* CuP10 (P-1, triclinic), In_P center: ML-r2SCAN+rVV10 with HSE06 band edges (remark: further charges may be stable) acceptor level (0/−1) above E_v 0.73 eV
* Cu2InBSe4 (I-4), Cd on In's site: ML-r2SCAN with HSE06 band edges (remark: further charges may be stable) acceptor level (0/−1) above E_v 0.05 eV
* CdSbAs (Pna2_1, orthorhombic), Ge_As center: ML-hybrid DFT (HSE06) (remark: further charges may be stable) acceptor level (0/−1) above E_v 0.07 eV
* Sr2MgAs2 (Cmc2_1, orthorhombic), C_As center: ML-hybrid DFT (HSE06) (remark: further charges may be stable) acceptor level (0/−1) above E_v 0.75 eV
* Cs2NaScF6 (Fm-3m, cubic), S_F center: ML-hybrid DFT (HSE06) (remark: further charges may be stable) acceptor level (0/−1) above E_v 5.15 eV
* ordered AlSb0.5As0.5 (I-42d, tetragonal), Mg_Al center: ML-hybrid DFT (HSE06) (remark: further charges may be stable) acceptor level (0/−1) above E_v 0.07 eV
* ordered Ge0.5Si0.5S2 (I-4, tetragonal), S_Ge center: ML-hybrid DFT (HSE06) (remark: further charges may be stable) acceptor level (0/−1) above E_v 2.32 eV
* neodymium oxide fluoride (R-3m, rhombohedral), W_Nd center: ML-hybrid DFT (HSE06) (remark: further charges may be stable; 4f levels left out) acceptor level (0/−1) above E_v 5.01 eV
* Zn3WN4 (Pmn2_1, orthorhombic), Tb_Zn center: ML-hybrid DFT (HSE06) (remark: further charges may be stable; 4f levels left out) acceptor level (0/−1) above E_v 3.48 eV
* Ca2ZnSe2Te (Cmc2_1, orthorhombic), V_Te center: ML-DD-RSH-CAM (remark: further charges may be stable) acceptor level (0/−1) above E_v 3.07 eV
* Mg3AlP3 (Pnma, orthorhombic), Al_P center: ML-hybrid DFT (HSE06) (remark: further charges may be stable) acceptor level (0/−1) above E_v 0.96 eV
* CsRbTlAlS4 (C2, monoclinic), V_Rb center: ML-DD-RSH-CAM (remark: further charges may be stable) acceptor level (0/−1) above E_v 1.24 eV
* K2SeO3 (P-3, trigonal), V_O center: ML-hybrid DFT (HSE06) (remark: further charges may be stable) acceptor level (0/−1) above E_v 4.95 eV
* Ca3AlN3 (P2_1/c, monoclinic), Zr_Ca center: ML-DD-RSH-CAM (remark: further charges may be stable) acceptor level (0/−1) above E_v 3.85 eV
* Ba5SrO6 (C2/m, monoclinic), K_Ba center: ML-r2SCAN with HSE06 band edges (remark: further charges may be stable) acceptor level (0/−1) above E_v 0.39 eV
* SrScSbAs3Se9 (P2_12_12_1, orthorhombic), Sb_Se center: ML-r2SCAN+rVV10 with HSE06 band edges (remark: further charges may be stable) acceptor level (0/−1) above E_v 0.59 eV